Throughout this document, values are a machine-learned model's estimates of what the named functional would produce, not calculations or measurements. Some random noise has been added.

If ML-predicted r2SCAN is used for N on the Si sublattice at the amorphous Ga2O3/Si3Ge(001) interface (remark: an idealized interface; a learned potential made the glass), the resulting interfacial dopant segregation energy is -1.0 eV.
Question: For Zn on a host lattice site located at the Si(111)/IrGa boundary (remark: an idealized interface), what is the interfacial dopant segregation energy in ML-predicted r2SCAN? Answer: -1.73 eV.
In the case of one Zn atom in an interstitial position at the Si(110) face beneath a layer of Re (remark: an idealized interface), the dopant segregation energy (positive if the dopant prefers the semiconductor interior to every interface site) from ML-predicted r2SCAN is about -2.1 eV.
The value we adopt for the ML-predicted r2SCAN minimum segregation energy (interface minus semiconductor interior, at the most favourable site) of substitutional Sb on the Si site located at the Si(110)/Mo3Si boundary (remark: an idealized interface) is about -0.8 eV.
For the bulk-to-interface segregation energy of the S_Si substitutional defect where amorphous Ti0.6Zn0.4O1.6 meets SiGe(001) (remark: an idealized interface; a learned potential made the glass), ML-predicted r2SCAN yields about -1.3 eV.
As for amorphous Hf2La2O7 on Si(001) with Sb occupying one Si site at the interface (remark: an idealized interface; a learned potential made the glass), the interface segregation energy (lowest-energy interface site minus semiconductor bulk site) with ML-predicted r2SCAN comes out at -0.37 eV.
What does ML-predicted r2SCAN give for the minimum segregation energy (interface minus semiconductor interior, at the most favourable site) of TiAl3 on Ge(111) with an interstitial Mn atom at the interface (remark: an idealized interface)? about -3.0 eV.
At the ML-predicted r2SCAN level, the interface segregation energy (lowest-energy interface site minus semiconductor bulk site) for the La3In/Si(001) interface with substitutional Ga on the Si site (remark: an idealized interface) is -0.9 eV.
Within ML-predicted r2SCAN, the bulk-to-interface transfer energy (dopant energy at the best interface site minus that in the semiconductor) for the Na_i defect located at the Si(111)/TiPt3 boundary (remark: an idealized interface) comes to -2.57 eV.
